Rough figures, taken from calculations and perturbed at random

beta-Ga2O3 (space group C2/m), N on O's site next to Zn on Ga's site by approximate hybrid DFT (HSE06) → complex binding energy for neutral defects (positive = bound) 0.96 eV
monoclinic ZrO2 (space group P21/c), Mg on Zr's site next to a vacancy of O by approximate hybrid DFT (HSE06) → complex binding energy for (Mg_Zr-V_O)′′ from Mg_Zr′′ + V_O× (positive = bound) -0.04 eV
wurtzite GaN (space group P6₃mc, no. 186), Ge-Mn pair (Ge_Ga–Mn_Ga) by approximate hybrid DFT (HSE06) → complex binding energy for neutral defects (positive = bound) 2.01 eV
indium gallium zinc oxide InGaZnO₄ (space group P2/m, no. 10), Li-Zn pair (Li_Zn–Zn_Ga), ordered mixed crystal by approximate hybrid DFT (HSE06) → complex binding energy for (Li_Zn-Zn_Ga)′ from Li_Zn′ + Zn_Ga× (positive = bound) 0.09 eV